ML-HSE06 on a learned potential's paths gives Ge diffusion via vacancies in Ge$_{5}$TeS$_{9}$ (space group P$\bar{4}$, No. 81) (ion charge: 2, path: the easiest) a migration barrier of 1.0 eV. ML-r2SCAN+rVV10 on a learned potential's paths gives Al migration by the interstitial mechanism in Al3GaAs4 (space group P-43m) (charge: 3, path: the easiest) a migration barrier of 1.1 eV. ML-r2SCAN on a learned potential's paths predicts that As diffusion via vacancies in Pd$_{5}$As$_{3}$ (space group Pnma, No. 62) (path: the easiest) has a migration barrier of 0.7 eV. ML-HSE06 on a learned potential's paths gives Cl diffusion via vacancies in Sr$_{5}$TlCl$_{11}$ (space group C2/m, No. 12) (ion charge: -1, path: the easiest) a migration barrier of 0.5 eV.